A fitted model's guesses for known or invented materials (not simulated directly).

Calculations on monoclinic C12H14N4O2 (P2_1/c) with ML-HSE06 yield a high-frequency dielectric constant of 2.92.
With ML-r²SCAN and r²SCAN+rVV10, we obtain for triclinic CaAl2Si2Ag2GeS10 (P-1) a high-frequency dielectric constant of 5.38.
Calculations on the NbH2/InAs(001) interface with ML-r²SCAN yield an energy per unit interface area of 1.00 J m-2.
Calculations on a PbSnO3/BaxSr1−xTiO3 (x = 0.5) heterostructure, (001) orientation, at the in-plane lattice constant of BiLuO3 with an ML model of a dielectric-dependent hybrid + spin-orbit coupling (remark: this method failed a lab check) yield a band offset CBM(Ba0.5Sr0.5TiO3) − CBM(PbSnO3) of -0.13 eV.
With ML-r²SCAN+rVV10, we obtain for tetragonal VF5 (I4/m) an average linear thermal expansion coefficient at room temperature of 32.9 ×10⁻⁶ K⁻¹.
Calculations on oxygen vacancy diffusion in orthorhombic MgSnO3 (Pnma) (ion charge: -2, path: the easiest) with ML-r²SCAN on a learned potential's paths yield an E_mig of 0.82 eV.
With ML-r²SCAN, we obtain for TlSbSeS (P-1) a high-frequency dielectric constant of 10.7.
Calculations on monoclinic Hf8GeTe7Se32 (C2/m) with ML-LDA yield a ΔHf of -0.66 eV atom⁻¹.
With ML-r²SCAN, we obtain for triclinic Au2CSe (P1) a shear modulus G of 16.6 GPa.
With ML-HSE06, we obtain for Te vacancy in La9In9Hg2Sb8Te16 (I-4m2) (remark: further charges may be stable) a (-/0) level relative to the valence band maximum of 0.68 eV.
Calculations on a vacant manganese site in tetragonal Cu2Mn4WTe8 (P-42m) (Δμ at the growth limit of lowest defect ΔHf) with ML-r²SCAN+rVV10 with HSE06 band edges (remark: further charges may be stable) yield a formation energy for EF in the middle of the band gap of 0.87 eV.
Calculations on rhombohedral LaScO3(21-31) (R-3c) with ML-r²SCAN yield a meta-GGA (r2SCAN) adsorption energy for *S of -0.26 eV.